Estimated by a model fitted to DFT

Compound; Theory; Remark; Result
GdSb(100) on Cu(100); ML-r2SCAN+rVV10; -; work of separation (WoS) 1.9 J/m²
Pt3Sn(111) on RuB2(210) (ruthenium diboride structure); ML-r2SCAN+rVV10; this method has passed no lab check, and failed one on pairs that react; interfacial cleavage energy 3.2 J/m²
Y₄C₅(010) on CeO₂(111); ML-r2SCAN+rVV10; this method failed a lab check: work of separation; work of separation (WoS) 2.6 J/m²
La(001) on NiGe(111) (MnP structure); ML-r2SCAN+rVV10; this method has passed no lab check, and failed one on pairs that react; interfacial cleavage energy 2.7 J/m²
TiRe(100) on VTc(110); ML-r2SCAN+rVV10; -; work of separation (WoS) 5.9 J/m²
P63/mmc Mg(10-10) on I4/mmm In(101); ML-r2SCAN+rVV10; -; work of separation (WoS) 1.2 J/m²
P-3m1 TiTe2(0001) on Pm-3m Ni3Si(111); ML-r2SCAN+rVV10; -; work of separation (WoS) 1.2 J/m²
YPt₃(100) on orthorhombic CsPbBr₃(010); ML-r2SCAN+rVV10; this method failed a lab check: work of separation; work of separation (WoS) 1.4 J/m²
PtSi(101) on K₂PtCl₄(100); ML-r2SCAN+rVV10; this method failed a lab check: work of separation; work of separation (WoS) 0.3 J/m²
TiGa₃(112) on NbGa₃(001); ML-r2SCAN+rVV10; -; work of separation (WoS) 3.1 J/m²
Zn₂SnO₄(010) [spinel (110)] on BaBiO₃(111); ML-r2SCAN+rVV10; -; work of separation (WoS) 1.7 J/m²
Ga(010) on Nb2O5(100) (B-type pentoxide structure); ML-r2SCAN+rVV10; this method failed a lab check: a work of adhesion's change between two substrates; interfacial cleavage energy 0.7 J/m²